Estimated by a model fitted to DFT

We ran surrogate r2SCAN+rVV10 on a Pt (110) (Fm-3m)/IrP<sub>3</sub> (100) (Im-3) stack (remark: this method failed a lab check: work of separation) and found that its work of separation per unit area is 3.91 J/m².
We ran surrogate r2SCAN+rVV10 on a TiGe<sub>2</sub> (010) (Fddd)/V<sub>2</sub>AlC (0001) (P6<sub>3</sub>/mmc) stack and found that its work of separation per unit area is 4.19 J/m².